Surrogate-model predictions

Compound  Method  Remark  Ideal work of separation [J/m2]
PrCd(111)/Ti$_{5}$Si$_{4}$(001) stack  estimated r2SCAN+rVV10  -  2.62
YGe$_{3}$(010)/PtGe(001) stack  estimated r2SCAN+rVV10  -  2.43
P4132 Ta3Al2C(110) on P-3m1 SiTe2(0001)  estimated r2SCAN+rVV10  -  2.42
ZrRu(100)/CuGaS$_{2}$(110) stack  estimated r2SCAN+rVV10  this method failed a lab check: work of separation  2.62
PtSn$_{2}$(111)/LaOF(101) stack  estimated r2SCAN+rVV10  this method failed a lab check: work of separation  0.6
Pnnm Ti2Se(100) on Im-3m W(100)  estimated r2SCAN+rVV10  -  4.45
TiRe(100)/MgF$_{2}$(101) stack  estimated r2SCAN+rVV10  this method failed a lab check: work of separation  0.74
Y$_{3}$Ge$_{5}$(001)/HfMo$_{2}$(100) stack  estimated r2SCAN+rVV10  -  3.67